Estimates for ideal, clean interfaces

ML-predicted r2SCAN+rVV10 gives R3m InSe(0001) on P-3m1 CaMg2Sb2(0001) a work of separation of 0.3 J/m².